| Crystal | Space group | Functional | Debye temperature from the first moment of the phonon density of states [K] |
|---|---|---|---|
| MgCaS₂ | R3̄m, no. 166 | ML-r2SCAN+rVV10 | 409 |
| Sr₅As₂S₂ | C2/m, no. 12 | ML-r2SCAN+rVV10 | 254 |
| MgFe | Pm3̄m, no. 221 | ML-r²SCAN | 382 |
| GdV3Cr4O12 | Im-3 | ML-r2SCAN+U | 746 |
| CsCo₃Ge₅Te₆S₉ | P1̄, no. 2 | ML-r²SCAN | 356 |
| HfScNbSiO₈ | R3m, no. 160 | ML-r²SCAN | 801 |
| Ca₂CuF₆ | Cmce, no. 64 | ML-r²SCAN | 508 |
| In₂Co₄Te₃S₆ | Pmna, no. 53 | ML-r²SCAN | 411 |